Machine-learning estimates, not calculations

Within estimated HSE06, Cu in an interstitial position adjacent to a Sn-for-Hf substitution in polar orthorhombic HfO2 (Pca21, no. 29) is found to have an association energy (> 0 is attractive) for Sn(Hf)⁻² + Cu(i)⁺¹ → (Sn(Hf)-Cu(i))⁻¹ of 0.87 eV.